# Approximate values from a learned model for materials that may not exist (not simulated directly)

At the ML-r2SCAN+rVV10 level, P4/nmm BaHCl(001) on Fddd Sc2Te3(001) (remark: this method failed a lab check) shows a work of separation (WoS) of 0.4 J m-2.